These calculated values have been blurred a little, so none is exact

wurtzite AlN (space group P63mc), Sc at a site normally held by Al adjacent to one Y atom in place of a host Al atom | approximate HSE06 | binding energy (positive if they attract) (Fermi level at the conduction band's bottom) 0.22 eV
monoclinic HfO2, Al on Hf's site next to In on Hf's site | approximate HSE06 (remark: the host may rearrange around Al_Hf–In_Hf(+1); a lower state of Al_Hf–In_Hf(+1) may be missing; the host may rearrange around Al_Hf–In_Hf(0)) | transition level above valence band (+1/0) 0.2 eV
SiO2, mobile interstitial P in charge state -1, α-quartz | approximate r2SCAN | diffusion barrier (along [0 0 1]) 1.37 eV
HfZrO4 (space group Pc), complex of a W_Hf substitution and a V_Hf vacancy, an ordered alloy | approximate HSE06 (remark: W_Hf–v_Hf can rearrange into a lower defect; v_Hf can rearrange into a lower defect; a level of W_Hf–v_Hf may be missing) | charge-conserving binding energy for W_Hf(+1) + v_Hf(-4) → W_Hf–v_Hf(-3) 0.59 eV
4H-SiC, Be on Si's site | approximate HSE06 | ε(-1/-2) referenced to the valence band edge 1.31 eV
wurtzite GaN, substitutional Mg on the Ga sublattice beside substitutional B on the Ga sublattice | approximate HSE06 | 0/-1 level relative to the VBM 0.9 eV
α-Al2O3, Hf at a site normally held by Al next to Zr occupying one Al site | approximate HSE06 (remark: some electrons of Hf_Al–Zr_Al(-3) may be the host's own; some electrons of Hf_Al(-2) may be the host's own) | Fermi-level-dependent binding energy at the conduction band's bottom 1.08 eV